Values estimated by a neural network for real and hypothetical materials:

- BiCs₃SbY (Pccm): ML-r²SCAN electron effective mass 0.4 m_e
- GaSb₀.₆₈₇₅P₀.₃₁₂₅–Hg₀.₁₂₅Zn₀.₁₈₇₅Mg₀.₆₈₇₅Se heterointerface, (001) orientation, at the in-plane lattice constant of GaAs: ML-HSE06 + spin-orbit coupling (remark: this method failed a lab check) conduction-band offset (second layer minus the first layer) -0.3 eV